Estimated by a model fitted to DFT

estimated r2SCAN+rVV10 predicts that the orthorhombic perovskite-structured YAlO3(001)/V(110) interface (remark: this method failed a lab check: a work of adhesion's change between two substrates) has a work of separation W_sep of 2.5 J/m2.

estimated r2SCAN+rVV10 gives tetragonal MoO2(100) on top of tetragonal Ga2AsP(100) [zincblende (110)] (remark: this method failed a lab check: work of separation) a work of separation W_sep of 0.6 J/m2.

estimated r2SCAN+rVV10 predicts that orthorhombic CrB(010) on top of hexagonal NiSb(0001) has a work of separation W_sep of 4.2 J/m2.

estimated r2SCAN+rVV10 gives cubic YPd3(111) on top of rhombohedral NiS(11-20) a work of separation W_sep of 2.2 J/m2.

estimated r2SCAN+rVV10 predicts that cubic Mo3Ga(110) on top of cubic ZrRh3(111) has a work of separation W_sep of 4.5 J/m2.

estimated r2SCAN+rVV10 gives trigonal Sb2Te(0001) on top of L12 NbRh3(110) a work of separation W_sep of 2.7 J/m2.

estimated r2SCAN+rVV10 gives orthorhombic InSbS3(001) on top of orthorhombic SrSi6N8(010) a work of separation W_sep of 0.9 J/m2.

estimated r2SCAN+rVV10 gives P63/mmc Co(0001) on P3121 B2O3(01-11) (remark: this method failed a lab check: work of separation) a work of separation W_sep of 0.4 J/m2.